compound; space group; functional; static dielectric constant
Ga2FeV3O12; C2/m; ML-r2SCAN+U, with HSE06's ε∞; 30
InRhO3 perovskite; -; ML-DFT-r2SCAN; 21
Li2Ta3Pd2PtIn3; P3m1; ML-HSEsol; 29
Hg2Mo2O7; P-1; ML-r2SCAN+U, with HSE06's ε∞; 15